SrAl5Ag2BiS11 in P21/m, no. 11 by ML-DFT (r2SCAN) → elastic tensor component C66 22 GPa
Hf2ZrNi in Cc, no. 9 by ML-DFT (r2SCAN) → elastic tensor component C66 40 GPa
La2PtPdZn4 in Amm2 by ML-DFT (r2SCAN) → elastic tensor component C66 55 GPa
Sc2Cr4Al3C3 in C2/c, no. 15 by ML-DFT (r2SCAN) → elastic tensor component C66 112 GPa
Hf4Ta3Sn2S9 in I4/mmm, no. 139 by ML-DFT (r2SCAN) → elastic tensor component C66 82 GPa
Pt4In in I4/m, no. 87 by ML-DFT (r2SCAN) → elastic tensor component C66 68 GPa
MoSn2 in I4/mmm by ML-DFT (r2SCAN) → elastic tensor component C66 128 GPa
Ta2NbSe2S4 in Cmcm by ML-DFT (r2SCAN) → elastic tensor component C66 38 GPa